These calculated values have been blurred a little, so none is exact

alpha-aluminium oxide, germanium–carbon defect pair (Ge_Al–C_Al) / approximate HSE06 hybrid DFT (remark: C_Al–Ge_Al(-3) has rearranged away from the named sites; the host may rearrange around C_Al–Ge_Al(-3); the host may rearrange around C_Al(-2)) / E_bind for C_Al (q = -2) + Ge_Al (q = -1) -> (C_Al-Ge_Al) (q = -3) (energy cost of separating the pair) 2.22 eV
wurtzite AlN in P63mc, B on Al's site next to Li on Al's site / approximate HSE06 hybrid DFT / E_bind for EF = Ev + Eg/2 (energy cost of separating the pair) 0.63 eV
β-trisilicon tetranitride, oxygen–magnesium defect pair (O_i–Mg_Si) / approximate HSE06 hybrid DFT (remark: Mg_Si–O_i(0) can rearrange into a lower defect; Mg_Si–O_i can rearrange into a lower defect) / (0/-1) thermodynamic transition level above the valence band edge 0.67 eV
beta-gallia in C2/m, vacancy–sulfur defect pair (V_Ga–S_O) / approximate HSE06 hybrid DFT (remark: S_O–v_Ga(+5) may not be converged; S_O–v_Ga(+3) can rearrange into a lower defect; S_O–v_Ga can rearrange into a lower defect) / (+5/+3) thermodynamic transition level above the valence band edge 0.86 eV
wurtzite gallium mononitride in P6_3mc, hydrogen–lithium defect pair (H_i–Li_Ga) / approximate HSE06 hybrid DFT / E_bind for Li_Ga (q = -1) + H_i (q = +1) -> (Li_Ga-H_i) (q = 0) (energy cost of separating the pair) 2.09 eV
monoclinic hafnium dioxide in P2_1/c, titanium–indium defect pair (Ti_Hf–In_Hf) / approximate HSE06 hybrid DFT / (0/-1) thermodynamic transition level above the valence band edge 0.83 eV
wurtzite ZnO in P63mc, In on Zn's site next to Sn on Zn's site / approximate HSE06 hybrid DFT / E_bind for In_Zn (q = +1) + Sn_Zn (q = +2) -> (In_Zn-Sn_Zn) (q = +3) (energy cost of separating the pair) -0.92 eV
monoclinic zirconium oxide in P2_1/c, yttrium–niobium defect pair (Y_Zr–Nb_Zr) / approximate HSE06 hybrid DFT / E_bind for Nb_Zr (q = -1) + Y_Zr (q = -1) -> (Nb_Zr-Y_Zr) (q = -2) (energy cost of separating the pair) 0.29 eV
4H-carborundum, scandium–scandium defect pair (Sc_Si–Sc_Si) / approximate HSE06 hybrid DFT / E_bind for Sc_Si (q = -1) + Sc_Si (q = 0) -> (Sc_Si-Sc_Si) (q = -1) (energy cost of separating the pair) 0.01 eV
c-boron monoarsenide, hydrogen–beryllium defect pair (H_i–Be_B) / approximate HSE06 hybrid DFT / E_bind for n-type limit, EF = Ec (energy cost of separating the pair) -0.11 eV
CuAu-type In0.5Ga0.5As, hydrogen–silicon defect pair (H_i–Si_Ga), an ordered alloy / approximate HSE06 hybrid DFT / E_bind for Si_Ga (q = +1) + H_i (q = +1) + 2 e⁻ -> (Si_Ga-H_i) (q = 0) (energy cost of separating the pair) 0.13 eV
C in Fd-3m, Ag migration by the interstitial mechanism, diamond-cubic, charge 0, unpaired electrons: 3 / approximate r2SCAN meta-GGA (remark: If the spin changes on the way, to 1 unpaired electrons, the barrier in r2SCAN could be as low as 4.51 eV; If the spin changes on the way, to 1 unpaired electrons, the barrier in HSE06 could be as low as 4.36 eV) / migration barrier for 3D diffusion 6.56 eV
MoS2 (molybdenum(IV) sulfide) in P6_3/mmc, cobalt interstitial migration, bulk 2H, 1+ charge state, unpaired electrons: 2 / approximate r2SCAN meta-GGA / Em in the (0 0 1) plane 0.6 eV
elemental silicon-I, tin-vacancy complex (V_Si–Sn_Si) / approximate HSE06 hybrid DFT / (-1/-2) thermodynamic transition level above the valence band edge 1.28 eV
zinc-blende GaAs in F-43m, Be on Ga's site next to a vacancy of Ga / approximate HSE06 hybrid DFT (remark: Be_Ga–v_Ga(0) can rearrange into a lower defect; the host may rearrange around Be_Ga–v_Ga(0); Be_Ga–v_Ga can rearrange into a lower defect; v_Ga can rearrange into a lower defect) / E_bind for neutral defects (energy cost of separating the pair) 0.17 eV
LaAlO3 (lanthanum aluminum oxide) in R-3c, cobalt interstitial migration, rhombohedral, 1+ charge state / approximate r2SCAN meta-GGA (remark: At the highest saddle the closed shell isn't the lowest electronic state; If the spin changes on the way, to 2 unpaired electrons, the barrier in r2SCAN could be as low as 1.99 eV; If the spin changes on the way, to 2 unpaired electrons, the barrier in HSE06 could be as low as 1.74 eV) / [1 2 -1] migration barrier 3.09 eV
hexagonal boron nitride, beryllium–beryllium defect pair (Be_B–Be_B) / approximate HSE06 hybrid DFT / (-1/-2) thermodynamic transition level above the valence band edge 2.2 eV
GaP (gallium monophosphide) in F-43m, antimony interstitial migration, zinc-blende, 1- charge state / approximate HSE06 hybrid DFT / migration barrier for 3D diffusion 2.1 eV
zinc-blende ZnSe in F-43m, vacancy of Se next to a vacancy of Zn / approximate HSE06 hybrid DFT (remark: the host may rearrange around v_Se–v_Zn(+2)) / E_bind for V_Se (q = +2) + V_Zn (q = 0) -> (V_Se-V_Zn) (q = +2) (energy cost of separating the pair) 1.11 eV
low quartz (silicon(IV) oxide), gallium–arsenic defect pair (Ga_Si–As_Si) / approximate HSE06 hybrid DFT / E_bind for EF = Ev + Eg/2 (energy cost of separating the pair) 1.46 eV
rutile tin(IV) oxide in P4_2/mnm, zinc–fluorine defect pair (Zn_Sn–F_O) / approximate HSE06 hybrid DFT / E_bind for neutral defects (energy cost of separating the pair) 3.48 eV
rutile germanium oxide in P4_2/mnm, aluminum–aluminum defect pair (Al_Ge–Al_Ge) / approximate HSE06 hybrid DFT / (0/-1) thermodynamic transition level above the valence band edge 0.58 eV
CdTe in F-43m, S migration by the interstitial mechanism, zinc-blende, charge 0 / approximate HSE06 hybrid DFT (remark: The final single points moved r2SCAN's barrier by +0.14 eV, so it depends on the k-points, or on which electronic state a run finds) / migration barrier for 3D diffusion 0.45 eV
CoSi2 (cobalt disilicide) in Fm-3m, migration of the Al_Co–V_Co pair, fluorite-type / approximate r2SCAN meta-GGA / migration barrier for 3D diffusion 2.82 eV